Neural-network predictions for possibly hypothetical materials.

Within ML-r2SCAN with HSE06's shift, melt-quenched amorphous Y–Si–O (30.8 at.% Y, 7.7 at.% Si and 61.5 at.% O) (remark: a learned potential made the glass; this method failed a lab check) is found to have a predicted E_Tauc of 5.60 eV.